YSe on AlGaN2(0001) by ML-r2SCAN => specific interface energy γi 0.46 J m-2
orthorhombic LaMn2PN (Cmcm), interchange of one P atom and one Mn atom, charge: 0 by ML-r2SCAN => formation energy of a close antisite pair 4.02 eV
triclinic Ac2La2CrInSe2 (P1), (10-1)-oriented surface by ML-r2SCAN => surface energy 0.68 J m-2
cubic Cs2NaLuCl6 (Fm-3m) by ML-HSE06 => electronic dielectric constant 2.68
Sr3BeSe4 (I-42m), neutral Se vacancy, Se-rich by ML-r2SCAN+rVV10 => defect formation energy 4.42 eV
amorphous Co68B18Fe6Zr8 by ML-r2SCAN (remark: a learned potential made the glass) => formation energy relative to the pure elements -0.04 eV/atom
orthorhombic Cd4ZnO (Cmcm), (130)-oriented surface by ML-r2SCAN => surface energy 0.50 J m-2
cubic KNa2SbSe3 (P2_13), (110)-oriented surface by ML-r2SCAN+rVV10 => surface energy 0.36 J m-2
rhombohedral MgB16As16 (R3m) by ML-r2SCAN => incompressibility 133 GPa
K2MnTe2 (Ibam), at 300 K by ML-r2SCAN+rVV10 => isotopically pure lattice thermal conductivity 1.15 W/mK
orthorhombic Al2SiN3 (Pmn2_1) by ML-HSE06 => estimated E_gap 2.97 eV
LaRh2SbBi (P4/nmm) by ML-r2SCAN => ħω_p 3.49 eV